Machine-learning estimates, not calculations

| Formula | Space group | Case | Method | Migration barrier [eV] |
|---|---|---|---|---|
| Ga2O3 | C2/m | vanadium migration by the interstitial mechanism, β-phase, charge +2 | ML-r²SCAN | 0.89 |
| wurtzite BeO | P6_3mc, no. 186 | vacancy-mediated Sc diffusion on the Be sublattice, 1- charge state | ML-r²SCAN | 2.28 |
| diamond-cubic C | Fd-3m, no. 227 | Sb hopping between interstitial positions, 1+ charge state | ML-predicted r²SCAN | 5.73 |
| 3C-SiC | F-43m, no. 216 | vacancy-mediated Sn diffusion on the C sublattice, 2- charge state | ML-predicted HSE06 | 4.98 |
| rhombohedral YOF | R-3m, no. 166 | Ru hopping between interstitial positions, 2+ charge state | ML-estimated HSE06 | 2.69 |
| LiTaO3 | R3c | Pd migration by the interstitial mechanism, rhombohedral, charge +2 | surrogate HSE06 | 1.91 |
| polar orthorhombic HfO2 | Pca2_1, no. 29 | Se hopping between interstitial positions, neutral charge state | surrogate r²SCAN | 1.02 |
| tetragonal ZrO2 | P4_2/nmc, no. 137 | vacancy-mediated In diffusion on the Zr sublattice, 5- charge state | surrogate r²SCAN | 2.57 |